Estimates for ideal, clean interfaces

{"compound": "hexagonal Na3P(10-10) deposited on hexagonal CdSe(0001)B", "method": "ML-estimated r2SCAN+rVV10", "work of separation [J/m²]": 1.09}
{"compound": "Fd-3m LaMg2(110) on C2/m BaBiO3(111)", "method": "ML-estimated r2SCAN+rVV10", "remark": "this method failed a lab check: work of separation", "work of separation [J/m²]": 3.82}
{"compound": "B2 NdZn(110) deposited on tetragonal PbTiO3(210)", "method": "ML-estimated r2SCAN+rVV10", "remark": "this method failed a lab check: work of separation", "work of separation [J/m²]": 2.2}
{"compound": "tetragonal Hf5Te4(100) deposited on rhombohedral Bi4Se3(0001)", "method": "ML-estimated r2SCAN+rVV10", "work of separation [J/m²]": 0.46}